ML estimates for materials that may not exist:

When Mn on In's site in AgBi2InS5 (Cmc21) (in the growth that favours it most) is calculated with ML-r2SCAN with HSE06 band edges (remark: further charges may be stable), the formation energy with Fermi level in mid gap is -0.11 eV.

When Co1 O10 Sr1 Ti4 (P4mm) is calculated with ML-r²SCAN, the mean linear thermal expansion at 300 K is 6.9 ppm/K.

When Y2Be2GeO7 (P-421m) is calculated with ML-HSE, the estimated band gap is 6.39 eV.

When Se(Sb) in Pt1 Sb1 Sc1 (F-43m) is calculated with ML-DD-RSH-CAM (remark: further charges may be stable), the transition level above valence band (+1/0) is 0.78 eV.

We ran ML-r2SCAN+rVV10 with HSE06 band edges on I-42d CuInSe2(101) on Pm-3m SrTiO3(110), fit 2 and found that its valence offset (film less substrate) is 2.29 eV.

When In1 Na1 P1 (C2/m) is calculated with ML-r²SCAN, the mean lattice thermal conductivity with one isotope of each element at 300 K by the Boltzmann equation in r2SCAN is 3.3 W/(m K).

When Ni1 O6 Te1 Zn2 (I212121) is calculated with ML-r2SCAN+U, the hole mass is 6.0 m_e.

We ran ML-r2SCAN+rVV10 on C20H28CuTe6 (P-1) and found that its hole mass is 3.6 m_e.

When the Fm-3m RbF(100)/Aem2 Ta3S2(010) interface is calculated with ML-r2SCAN+rVV10 (remark: this method failed a lab check), the work of separation is 0.21 J/m².

We ran ML-r²SCAN on the (100) surface of Np2O5 (Fm-3m) and found that its ionization potential is 5.82 eV.

When the crystalline TiAlN2/amorphous ZrO2 interface, with 2 O/nm² at the interface is calculated with ML-r²SCAN (remark: a learned potential made the glass), the unrelaxed work of separation is 4.24 J/m².

When neutral V(Sb) in ordered Na0.125Li0.875Tl2SbSe4 (Fm-3m) (Sb-rich regime) is calculated with ML-r2SCAN+rVV10, the formation energy is 2.20 eV.